Estimated by a model fitted to DFT

1. MgO (Fm-3m), complex of a Cd_Mg substitution and substitutional P on the Mg sublattice: estimated HSE06 binding energy (positive if they attract) (Fermi level at the valence band's top) -0.68 eV
2. wurtzite ZnO (P63mc), single O interstitial in the first coordination shell of a single As atom replacing Zn: surrogate HSE06 binding energy associated with As_Zn(+1) + O_i(0) → As_Zn–O_i(+1) 0.67 eV
3. sapphire (Al2O3), nearest-neighbour pair of Cd at a site normally held by Al and a single F interstitial: estimated HSE06 complex binding energy for total charge -1 0.42 eV
4. bixbyite In2O3, nearest-neighbour pair of a single S atom replacing O and Br occupying one O site: ML-estimated HSE06 binding energy (positive if they attract) (Br_O(+1) + S_O(+2) → Br_O–S_O(+3)) -0.23 eV
5. 4H-SiC (P63mc), Mo substituting for C as a nearest neighbour of Mg on the Si sublattice: ML-predicted HSE06 binding energy with the Fermi level at mid-gap 2.88 eV
6. monoclinic HfO2 (P21/c), Fe at a Hf site paired with In at a Hf site: estimated HSE06 binding energy evaluated at mid-gap -0.15 eV
7. zinc-blende ZnS, interstitial Co as a nearest neighbour of substitutional Ta on the Zn site: ML-predicted HSE06 defect-pair binding energy for Ta_Zn(-1) + Co_i(+1) → Ta_Zn–Co_i(0) 1.01 eV
8. diamond, Cl interstitial beside a vacant C site: surrogate HSE06 Fermi-level-dependent binding energy at the valence band's top 5.34 eV
9. α-quartz SiO2 (P3221), As on Si's site next to interstitial Li: ML-estimated HSE06 binding energy (positive if they attract) (As_Si(+1) + Li_i(+1) → As_Si–Li_i(+2)) -1.31 eV
10. sinoite (Si2N2O), Ga on N's site next to interstitial Cl: estimated HSE06 binding energy (positive if they attract) (Fermi level at mid-gap) 1.51 eV
11. rutile GeO2 (P42/mnm), Sn on the Ge sublattice paired with Ga substituting for Ge at nearest-neighbour distance: ML-HSE06 charge-neutral pair binding energy 0.02 eV
12. zinc-blende CdTe (F-43m), complex of a K_Cd substitution and rhenium at a cadmium site: ML-estimated HSE06 binding energy at E_F = the conduction band's bottom 0.11 eV
13. monoclinic ZrO2, nearest-neighbor pair of an O_i interstitial and a lutetium atom occupying a zirconium site: surrogate HSE06 complex binding energy with E_F at mid-gap 0 eV
14. HfZrO4 (Pc), lanthanum in place of one hafnium atom next to scandium in place of one hafnium atom, an ordered alloy: estimated HSE06 energy gain upon La_Hf(0) + Sc_Hf(0) → La_Hf–Sc_Hf(0) 1.01 eV
15. zinc-blende GaAs, Re in place of one Ga atom paired with a K interstitial: ML-HSE06 equilibrium binding energy at the conduction band's bottom 0.5 eV
16. wurtzite GaN, Li at a site normally held by Ga adjacent to interstitial Fe: ML-predicted HSE06 energy lowering upon pairing, Li_Ga(0) + Fe_i(+2) → Li_Ga–Fe_i(+2) 3.14 eV